Machine-learning estimates for known or invented materials (not simulated directly)

Calculations on S on N's site in LiSi2N3 (Cmc21) (in the growth that favours it most) with ML-r2SCAN with HSE06 band edges (remark: further charges may be stable) yield an energy of defect formation with the Fermi level at the gap centre of 2.70 eV.
Calculations on P63/mmc Ti2InN(0001) on P3121 Te(10-10) with ML-r2SCAN+rVV10 with HSE06 band edges (remark: this method failed a lab check) yield an n-type SBH of 0.40 eV.
With ML-DFT-HSE06, we obtain for tetragonal LaSc2GaN4 (I-42m) an optical permittivity ε_opt of 6.46.
With ML-DFT-r2SCAN, we obtain for La2Y4Cr3O9 (P-3m1) an intrinsic resistivity at 300 K of 79 μΩ·cm.
Calculations on monoclinic Mn2SO4 (C2/c) with ML-DFT-HSE06 yield a predicted E_gap of 4.12 eV.
With ML-DFT-r2SCAN, we obtain for Sm4CoAu3 (Pmm2) a plasma frequency of 2.81 eV.
Calculations on orthorhombic LaPdCuGe2 (C222) with ML-DFT-PBEsol yield a shear modulus G of 51 GPa.
Calculations on substitutional indium on the cadmium site in monoclinic Cd2Ge2As3P (C2) with ML-DFT-HSE06 (remark: further charges may be stable) yield a (+1/0) level relative to the valence band maximum of 0.80 eV.